CdHgTe2 (P-4m2), Mg at the Hg position
functional: ML-HSE06
remark: further charges may be stable
(0/-1) acceptor level above the valence band: 1.27 eV

HgY2Se4 (Fd-3m), Hg-on-Y antisite defect
functional: ML-r2SCAN+rVV10 with HSE06 band edges
remark: further charges may be stable
(0/-1) acceptor level above the valence band: 0.20 eV

Ga5Y3O12 (Ia-3d), F at the O position
functional: ML-HSE06
remark: further charges may be stable
(0/-1) acceptor level above the valence band: 4.99 eV

AlGaCu2S4 (I-4), vacancy on the Cu sublattice
functional: ML-HSE06
remark: further charges may be stable
(0/-1) acceptor level above the valence band: 0.12 eV